Estimates from a network trained on simulations for real and hypothetical materials.

| formula | space group | theory | largest longitudinal e [C/m²] |
|---|---|---|---|
| Na$_{2}$BaTiO$_{4}$ | P6$_{3}$ | ML-r2SCAN | 0.8 |